crystal & symmetry & system & theory & remark & result \\
\hline
TiV2Si & P42/mmc & (001) surface & ML-r²SCAN & - & work function 3.81 eV \\
Ga solute in Au at 600 K & - & - & ML-r²SCAN & - & free energy of segregation to grain boundaries -0.29 eV \\
Ni$_5$SrP$_2$ & Immm, No. 71 & - & ML-r²SCAN & - & bulk modulus 137 GPa \\
amorphous Hf50Li34Ca16 oxynitride with 30% N & - & - & ML-r2SCAN+rVV10 & a learned potential made the glass & formation energy -2.73 eV/atom \\
Sr0.5Ca0.5HfO3/Ba0.5Ca0.5Hf0.25Sn0.75O3 on CaZr0.5Ge0.5O3(001) & - & - & an ML model of a dielectric-dependent hybrid + spin-orbit coupling & this method failed a lab check & hole barrier from the first layer into the second 0.39 eV \\
amorphous Co$_{0.6}$Y$_{0.24}$Hf$_{0.16}$ & - & - & ML-r²SCAN & a learned potential made the glass; the modulus is about 15% above a fully relaxed glass's & Young's modulus 80 GPa \\
CrAuBeAgAs$_4$ & I$\bar{4}$, No. 82 & - & ML-HSE06+D3 & - & formation energy 0.01 eV/atom \\
In$_2$AsS & P$\bar{3}$m1, No. 164 & (11$\bar{2}$0) facet & ML-r2SCAN+rVV10 & - & ionization energy 5.21 eV \\
BaSiB$_4$ & Pbam, No. 55 & - & ML-r²SCAN & - & electronic permittivity by r2SCAN 10.7 \\
Ti3AgN & Cmcm & (130) surface & ML-RPBE & - & adsorption energy of N by RPBE -2.54 eV \\
Rb2Si4O9 & Pna21 & Ba on Rb's site, in the growth that favours it most & ML-r2SCAN with HSE06 band edges & further charges may be stable & formation energy with Fermi level in mid gap -0.43 eV \\
orthorhombic AuSn$_4$(010)/cubic InN(100) Schottky contact & - & - & ML-r2SCAN+rVV10 with HSE06 band edges & this method failed a lab check & electron barrier -0.74 eV \\
bilayer TiTaTe$_4$ & - & - & ML-r2SCAN+rVV10 & this method failed a lab check & work of separation 0.362 J/m² \\
Bi$_5$Ba & P6/mmm, No. 191 & - & ML-PBEsol + spin-orbit coupling & - & phonon-limited resistivity at 300 K 81 μΩ cm \\
MoTi$_4$Te$_4$ & I4/m, No. 87 & - & ML-r2SCAN+rVV10 & - & bulk modulus 60 GPa \\
Zn$_3$Ti$_3$Hf & I4mm, No. 107 & - & ML-PBEsol + spin-orbit coupling & - & phonon-limited resistivity at 300 K 64 μΩ cm \\
YGeAsO$_6$ & P312, No. 149 & - & ML-r²SCAN & - & static dielectric constant 12.6 \\
crystalline TcW/a-ZrO$_2$ stack & - & - & ML-r²SCAN & a learned potential made the glass & unrelaxed work of separation 2.93 J/m² \\
Br solute in Cu at 700 K & - & - & ML-r²SCAN & - & free energy of segregation to grain boundaries -1.12 eV \\
Sr3P2F & C2/c & - & ML-r2SCAN and r2SCAN+rVV10 & - & electronic permittivity 5.71 \\
ErPt$_3$/β-Ga$_2$O$_3$(010) interface & - & - & ML-r2SCAN with HSE06 band edges & this method failed a lab check; 4f levels left out & electron barrier 0.46 eV \\
Zn$_2$Li$_3$NaF$_8$ & P$\bar{3}$m1, No. 164 & - & ML-r²SCAN & - & mean electron effective mass 0.66 m_e \\
InIr$_2$La$_2$ & C2/c, No. 15 & (010) facet & ML-r²SCAN & - & work function 3.18 eV \\
Bi$_2$PbSe$_2$S$_2$ & R$\bar{3}$m, No. 166 & - & ML-r2SCAN+rVV10 & - & bulk modulus 37.8 GPa \\